Q: What does ML-r2SCAN+rVV10 give for Ti2Pd3Bi4 (P-3m1)?
A: The ΔHf is -0.30 eV per atom.

Task: estimate the ML-DFT-r2SCAN result for amorphous SiO2/HfO2 with an oxide layer of 75% Yb and 25% Nb (remark: a learned potential made the glass; this method failed a lab check; the HfO2 is largely crystalline).
Answer: threshold voltage shift ΔVth -0.135 V

Task: estimate the ML-r2SCAN+U result for Hg₂TeCrO₆ (Cmc2₁).
Answer: average electron effective mass 1.38 m₀

Task: estimate the ML-HSE06+SOC result for the interface of InₓGa₁₋ₓSb (x = 0.4375) with In₀.₂₅Al₀.₃₁₂₅Ga₀.₄₃₇₅Sb, coherently strained to (001)-oriented In₀.₄₃₇₅Ga₀.₅₆₂₅Sb (remark: this method failed a lab check).
Answer: conduction band step from In₀.₄₃₇₅Ga₀.₅₆₂₅Sb to In₀.₂₅Al₀.₃₁₂₅Ga₀.₄₃₇₅Sb 0.33 eV

Q: What does ML-HSE06, on the structure from r2SCAN+rVV10 give for MnSb₂S₄ (C2/m)?
A: The high-frequency relative permittivity is 8.5.

Task: estimate the ML-DFT-r2SCAN result for beta-BaP₂O₆ (at 300 K).
Answer: kL (no isotope scattering) 1.29 W m⁻¹ K⁻¹

Task: estimate the ML-r2SCAN+rVV10 result for Rh(001) in contact with FeSi-type RhSi(001) (remark: this method failed a lab check).
Answer: ideal work of separation 4.59 J m-2

Task: estimate the ML-DFT-r2SCAN result for Ba and Sr on each other's sites in Sr6BaZr(BO3)6 (R-3) (charge: 0).
Answer: formation energy of a pair of neighbouring anti-site defects 0.32 eV

Task: estimate the ML-DFT-r2SCAN result for Na₂Cu₂(P₂O₇)F₂ (C2/c).
Answer: estimated band-gap energy 1.60 eV

Task: estimate the ML-r2SCAN+U result for Bi₂Mg₆O₉ (Aem2) (remark: without LO-TO splitting).
Answer: highest-frequency Γ mode without LO–TO splitting 683 cm⁻¹

Q: What does ML-r2SCAN+rVV10 give for a (010)-oriented surface of K₂Pb₂USe₆ (C2/m)?
A: The surface energy is 0.34 J m-2.

Task: estimate the ML-DFT-HSE06 result for a (103)-oriented surface of Y₃Nb₂N₅S₂ (I4/mmm) (from the bulk band edges).
Answer: ionization potential 4.90 eV

Task: estimate the ML-r2SCAN+rVV10 result for Cd₂AlPSe₂ (Cmc2₁).
Answer: ΔHf -0.69 eV per atom

Task: estimate the ML-DFT-r2SCAN result for Al₃Ni₄Ge₄ (Immm).
Answer: G 59 GPa

Q: What does ML-DD-RSH-CAM give for Hf on Ga's site in Ga2O3 (C2/m) (remark: further charges may be stable)?
A: The ε(+1/0) − Ev is 5.59 eV.

Task: estimate the ML-r2SCAN+rVV10 with HSE06 band edges result for a Zr₃O(10-11) contact to InGaSb₂(001) [zincblende (100)] (remark: this method failed a lab check).
Answer: n-SBH 0.04 eV

Q: What does ML-DFT-r2SCAN give for the dilute limit of Nb doping in Ti (P6/mmm)?
A: The E_sol relative to the pure solute element is 0.39 eV.

Task: estimate the ML-r2SCAN+rVV10 result for a (001)-oriented surface of Ca₂PtBON (P4/nmm).
Answer: workfunction 1.71 eV

Q: What does ML-DFT-r2SCAN give for LuSi₃ on top of amorphous ZrO₂ (remark: a learned potential made the glass)?
A: The unrelaxed W_sep is 2.25 J m-2.

Q: What does ML-DFT-HSE06 give for MgP₂O₆ (C2/m)?
A: The high-frequency relative permittivity is 2.51.

Task: estimate the ML-DFT-r2SCAN result for a (010)-oriented surface of Hf₂Zr₄Co₂Ir (Immm).
Answer: workfunction 3.90 eV

Task: estimate the ML-r2SCAN+rVV10 with HSE06 band edges result for a RbI(100)/GdTaO₄(010) heterostructure (remark: 4f levels left out).
Answer: valence band step from GdTaO₄ to RbI 1.73 eV

Task: estimate the ML-r2SCAN+rVV10 result for Au(100) grown on RuAs₂(010) (remark: this method failed a lab check).
Answer: ideal work of separation 1.77 J m-2

Task: estimate the ML-r2SCAN+rVV10 result for Pm-3m BaZrO3(100) on Cmcm NaAlF4(010) (remark: this method failed a lab check).
Answer: ideal work of separation 0.70 J m-2

Q: What does ML-r2SCAN+rVV10 give for bilayer PtPSe3 (remark: this method failed a lab check)?
A: The W_sep is 0.301 J m-2.

Q: What does ML-r2SCAN+rVV10 with HSE06 band edges give for V(110) in contact with wolframite-type ZnWO₄(010)?
A: The n-SBH is 0.43 eV.

Task: estimate the ML-DFT-r2SCAN result for U₂PbH₂ (I4/mmm).
Answer: G 34.3 GPa

Q: What does ML-r2SCAN+rVV10 give for Ca(OH)Cl (P6₃mc)?
A: The κL (avg., isotopically pure, 300 K, r2SCAN-BTE) is 4.4 W m⁻¹ K⁻¹.

Task: estimate the ML-r2SCAN+rVV10 result for Ir₃RuO₈ (Cccm).
Answer: G 106 GPa

Task: estimate the ML-DFT-r2SCAN result for ZnSnSe₃ (R-3).
Answer: average electron effective mass 0.157 m₀

Q: What does ML-r2SCAN+rVV10 give for I41md TaAs(001) on C2/m TaTe2(20-1) (remark: this method failed a lab check)?
A: The ideal work of separation is 2.17 J m-2.

Q: What does ML-r2SCAN+rVV10 give for SnGaTe (P3m1)?
A: The G is 16.5 GPa.